Rough figures, taken from calculations and perturbed at random.

We report the approximate HSE06 with spin–orbit coupling VBM of the first layer relative to the second layer for a Zn0.125Mg0.875S/Zn0.3125Mg0.6875S0.625Se0.375 heterostructure, coherently strained to (001)-oriented GaAs as about -0.3 eV.
Approximate r²SCAN puts the ΔEm for 3D migration for Mn migration by the interstitial mechanism in Si (Fd-3m, diamond-cubic, charge +1, unpaired electrons: 4) at 0.61 eV.
The approximate HSE06 number for the binding energy of the complex (isolated defects minus complex) for neutral pair from neutral constituents of substitutional As paired with substitutional Se in diamond cubic silicon is 1.18 eV.
At the approximate r²SCAN with HSE06 band edges level, the p-type barrier height for ScPd/ZnS(001) (remark: this method failed its lab check) is 2.55 eV.
System: C migration by the vacancy mechanism in HfO2 (P21/c, monoclinic, on O's site, paired with a vacancy of O, charge 0); functional: approximate r²SCAN; upper bound to the energy barrier for migration in three dimensions: 2.57 eV.
Within approximate r²SCAN+rVV10, the interface separation energy for the Bi4Te3(10-11)/zinc-blende BN(110) interface comes to about 0.44 J/m².
The CBM of the second layer relative to the first layer obtained with approximate HSE06 with spin–orbit coupling for a Hg0.5Zn0.5S0.0625Se0.9375/GaP0.375Sb0.625 heterostructure, coherently strained to (110)-oriented In0.875Al0.125P (remark: this method failed a lab check: barrier for electrons) is about 1.12 eV.
Our approximate HSE06 estimate of the VBM of In0.5Ga0.5P relative to GaAs for the junction between the In0.5Ga0.5P layer and the underlying (001)-oriented GaAs is -0.36 eV.
The value we adopt for the approximate HSE06 binding energy of the complex (isolated defects minus complex) for P_In[0] + P_In[0] → (P_In–P_In)[0] of a P-on-In antisite defect paired with a P-on-In antisite defect in zinc blende indium phosphide is about 0.95 eV.
Approximate r²SCAN predicts the per-defect segregation energy for a (10-11) ruthenium grain boundary decorated with carbon in interstice 1 and oxygen in interstice 2 to be about -0.74 eV.
For Hf incorporated on the In sublattice paired with Li incorporated on the Zn sublattice in monoclinic InGaZnO4 (IGZO) (P2/m, #10, an ordered alloy), we find the approximate HSE06 (+2/+1) defect level below the bottom of the conduction band to be about 3.04 eV.
